The (Au_Tl + Tl_Au) defect complex in Tl<sub>7</sub>Au<sub>36</sub>O<sub>22</sub> in Fm-3m (charge: 0) was studied in ML-r²SCAN+rVV10, where its formation energy of a close antisite pair equals 1.47 eV.

Within ML-r²SCAN with HSE06's shift, Ge–As–Se–S glass (25 at.% Ge, 27 at.% As, 16 at.% Se and 32 at.% S) (remark: a learned potential made the glass; this method failed a lab check) is found to have a predicted Tauc optical gap of 1.48 eV.

In<sub>3</sub>NbO<sub>4</sub> in P6<sub>3</sub> was studied in ML-r2SCAN meta-GGA (remark: without LO-TO splitting), where its maximum zone-center phonon frequency (no LO-TO splitting) equals 798 cm⁻¹.

Within ML-DD-RSH-CAM, an oxygen vacancy defect (Vac<sub>O</sub>) in zinc metasilicate in C2/c (remark: further charges may be stable) is found to have a (+/0) charge transition level above the VBM of 4.58 eV.

Within ML-r2SCAN meta-GGA, the (010) surface of ZrZn2Sn3W2O16 in P-1 is found to have an ionization energy of 7.39 eV.

Within an ML model of an optimally tuned hybrid with spin-orbit coupling, Ba2Mg3Sc2BeTe9 in R-3 is found to have a predicted band-gap energy of 2.00 eV.

Within ML-r2SCAN meta-GGA, LuYAl2O6 in P1 is found to have an average electron effective mass of 0.65 m₀.

Be<sub>2</sub>ThGeN<sub>4</sub> in I-42m was studied in ML-DFT (PBEsol), where its predicted band-gap energy equals 2.42 eV.

Within ML-r²SCAN with HSE06's shift, Al–Ge–Se glass (24 at.% Al, 23 at.% Ge and 53 at.% Se) (remark: a learned potential made the glass; this method failed a lab check) is found to have a predicted Tauc optical gap of 1.59 eV.

monolayer arsenene on Ta(110) was studied in ML-r²SCAN+rVV10, where its rigid work of separation equals 3.23 J m-2.

Within ML-r²SCAN with HSE06 band edges, TiNi3 on SiGe(001) (remark: this method failed a lab check) is found to have an n-SBH of 0.62 eV.

Pr<sub>2</sub>NdGdTe<sub>4</sub> in P-43m was studied in ML-r²SCAN+D4, where its bulk modulus B<sub>0</sub> equals 61 GPa.

Ga<sub>4</sub>SnSb<sub>2</sub>S in I-42m was studied in ML-r²SCAN+rVV10, where its formation energy per atom equals -0.22 eV atom⁻¹.

Within ML-DFT (PBEsol), Bi3Mo8PS8 in P-1 is found to have a formation energy per atom of -0.57 eV atom⁻¹.

Within ML-r²SCAN+rVV10, Cd<sub>2</sub>TeS in I-42d (temperature: 300) is found to have an isotope-pure κ<sub>ph</sub> at T = 300 K, averaged over directions (BTE, r2SCAN) of 4.2 W m⁻¹ K⁻¹.

Within ML-r²SCAN+rVV10, Pm-3m NdCd(111) on Pm-3m FeNi3(100) (remark: this method failed a lab check) is found to have a work of separation per unit area of 3.16 J m-2.

Within an ML model of a dielectric-dependent hybrid + SOC, the β-(Al<sub>x</sub>Ga<sub>1−x</sub>)<sub>2</sub>O<sub>3</sub> (x = 0.25)–β-(Al<sub>x</sub>Ga<sub>1−x</sub>)<sub>2</sub>O<sub>3</sub> (x = 0.625) heterointerface grown on β-In<sub>0.25</sub>Ga<sub>1.75</sub>O<sub>3</sub>(−201) (remark: this method failed a lab check) is found to have a conduction band offset ΔE<sub>c</sub> (positive if lower in β-Al<sub>0.5</sub>Ga<sub>1.5</sub>O<sub>3</sub>) of 0.67 eV.

Within ML-r2SCAN meta-GGA, Ba<sub>3</sub>PbBi<sub>6</sub>Se<sub>13</sub> in P2<sub>1</sub>/m is found to have an average electron effective mass of 0.28 m₀.

the BaTiO<sub>3</sub>–Sr<sub>x</sub>Pb<sub>1−x</sub>ZrO<sub>3</sub> (x = 0.5) heterointerface grown on PbHfO<sub>3</sub>(001) was studied in an ML model of a dielectric-dependent hybrid + SOC (remark: this method failed a lab check), where its valence band offset ΔE<sub>v</sub> (positive if lower in Sr<sub>0.5</sub>Pb<sub>0.5</sub>ZrO<sub>3</sub>) equals -0.47 eV.

Mn<sub>3</sub>Ni<sub>12</sub>Ga in P4/mmm was studied in ML-r2SCAN meta-GGA, where its formation energy per atom equals -0.21 eV atom⁻¹.

Within ML-r2SCAN meta-GGA, SrCaMgO<sub>3</sub> in P-1 is found to have a formation energy per atom of -2.94 eV atom⁻¹.

Within ML-r²SCAN+rVV10, Co<sub>2</sub>Al<sub>9</sub>(101) [P2<sub>1</sub>/c] grown on MgGeN<sub>2</sub>(100) [Pna2<sub>1</sub>] (remark: this method failed a lab check) is found to have a work of separation per unit area of 2.60 J m-2.

Within ML-r²SCAN+rVV10, CsTiSbO4 in P21/m is found to have a formation energy per atom of -2.40 eV atom⁻¹.

Within an ML model of a learned potential, Ga–Ge–As–Se glass (13 at.% Ga, 10 at.% Ge, 14 at.% As and 63 at.% Se) is found to have a density of 4.30 g/cc.